Estimates for ideal, clean interfaces

crystal, functional, remark, work of separation W_sep [J/m²]
P4/mmm FePt(101) on Fm-3m NaCl(100), ML-predicted r²SCAN+rVV10, this method failed a lab check: work of separation, 0.4
film of Pnma CaTiO3(010) on P2/c Lu2WO6(100), ML-predicted r²SCAN+rVV10, -, 1.4
Pm-3m TmTl(111) on P63/mmc Hf3Al3C5(0001), ML-predicted r²SCAN+rVV10, -, 2.5
film of Pnma Sb2Se3(101) on Fm-3m SrF2(110), ML-predicted r²SCAN+rVV10, -, 0.2
film of Fm-3m Cu(110) on P42/nmc ZrO2(101), ML-predicted r²SCAN+rVV10, this method failed a lab check: work of separation, 1.2
film of P6/mmm LaZn5(0001) on P42/mnm IrO2(101), ML-predicted r²SCAN+rVV10, -, 3.4
film of I41/amd WB(001) on Fm-3m ThN(111), ML-predicted r²SCAN+rVV10, -, 4
film of I4/mcm Ta2Si(101) on Fm-3m NdS(100), ML-predicted r²SCAN+rVV10, -, 1.9